Surrogate-model predictions

compound  theory  interface separation energy [J/m2]
orthorhombic LaRh(001)/hexagonal Hf5Ge3(10-10) stack  surrogate r²SCAN+rVV10  2.99